Surrogate-model predictions

Formula, Space group, System, Theory, Remark, Result
monoclinic HfO2, -, Lu occupying one Hf site adjacent to N occupying one O site, estimated HSE06, -, binding energy of the complex formed via Lu_Hf(-1) + N_O(-1) → Lu_Hf–N_O(-2) -0.42 eV
cubic Y2O3, Ia-3, As on the O site paired with a W_Y substitution, estimated HSE06, shallow levels aren't counted, +4/+3 charge-state transition energy above the VBM 1.47 eV
β-Ga2O3, C2/m, Sc at a site normally held by Ga directly beside Sb occupying one Ga site, ML-estimated HSE06, -, charge-conserving binding energy for Sb_Ga(+2) + Sc_Ga(0) → Sb_Ga–Sc_Ga(+2) 0.05 eV
c-BN, -, "substitutional Zr on the B sublattice paired with an extra, interstitial Cu atom", estimated HSE06, -, binding energy when E_F lies at the valence band's top -0.89 eV
zinc-blende GaAs, F-43m, single Be atom replacing Ga directly beside a single Li atom replacing Ga, estimated HSE06, shallow levels aren't counted, 0/-1 thermodynamic level (from VBM) 0.1 eV
monoclinic ZrO2, P21/c, P at a Zr site paired with a Cu atom at an interstitial site, surrogate HSE06, -, association energy for P_Zr(+1) + Cu_i(+3) → P_Zr–Cu_i(+4) 0.61 eV
α-quartz SiO2, P3221, C on O's site next to interstitial O, ML-predicted HSE06, -, charge-conserving binding energy for C_O(0) + O_i(0) → C_O–O_i(0) 4.55 eV
HfZrO4, Pc, "lanthanum replacing a zirconium atom paired with silicon on the zirconium site, an ordered alloy", ML-predicted HSE06, shallow levels aren't counted, transition level above valence band (0/-1) 1.1 eV
hexagonal La2O3, -, F substituting for O paired with one I atom in place of a host O atom at nearest-neighbour distance, estimated HSE06, shallow levels aren't counted, position of the +8/+6 level above the VBM 0.03 eV
zinc-blende GaSb, -, K at an interstitial site adjacent to Sc at a site normally held by Ga, ML-HSE06, -, binding energy associated with Sc_Ga(0) + K_i(+1) → Sc_Ga–K_i(+1) 0.13 eV
wurtzite BeO, -, "migration of the vanadium interstitial, +3 charge state", estimated DFT-HSE06, -, migration barrier 1.79 eV
wurtzite GaN, -, Si on Ga's site next to interstitial Cl, ML-predicted HSE06, shallow levels aren't counted, position of the +1/0 level above the VBM 2.13 eV
rutile (TiO2), -, nearest-neighbor pair of the O vacancy and Ba in place of one Ti atom, ML-predicted HSE06, shallow levels aren't counted, thermodynamic +2/0 level above the valence band 0.98 eV
MgO, Fm-3m, In-on-Mg substitution with Li occupying one Mg site as its nearest neighbour, ML-HSE06, -, fixed-charge binding energy for In_Mg(+1) + Li_Mg(0) → In_Mg–Li_Mg(+1) 0.1 eV
ZnSe, F-43m, "-2 state of Ge(i), zinc-blende", estimated HSE06, -, long-range migration barrier 0.92 eV
TaC, Fm-3m, "Re(Ta) diffusing via V(Ta), rock-salt", ML-r2SCAN, -, migration barrier 4.96 eV
zinc-blende CdTe, -, Br_int with charge +1, ML-estimated r2SCAN, -, migration barrier 0.56 eV
diamond, -, B on C's site next to Zn on C's site, ML-HSE06, -, binding energy (positive if they attract) (B_C(-1) + Zn_C(-1) → B_C–Zn_C(-2)) -1.1 eV
wurtzite ZnO, P63mc, complex of substitutional carbon on the oxygen sublattice and phosphorus in place of one oxygen atom, surrogate HSE06, -, binding energy (attraction positive) for C_O(+2) + P_O(+1) → C_O–P_O(+3) 2.3 eV
zinc-blende GaP, -, one B atom in place of a host Ga atom directly beside interstitial N, estimated HSE06, -, binding energy of the complex formed via B_Ga(0) + N_i(+1) → B_Ga–N_i(+1) 0.77 eV
hcp Co, -, As_Co bound to a nearest-neighbour Co vacancy, estimated r2SCAN, -, migration barrier 0.78 eV
Al, -, "interstitial O atom, fcc", estimated r2SCAN, -, kinetic barrier to long-range diffusion 0.88 eV
tetragonal SnO, -, complex of a Li atom occupying a Sn site and Li at a Sn site, ML-estimated HSE06, -, "binding energy, neutral complex from neutral partners 0.18 eV"
wurtzite AlN, -, Si_Al-C_i pair, ML-HSE06, -, fixed-charge binding energy for Si_Al(+1) + C_i(-1) → Si_Al–C_i(0) 1.25 eV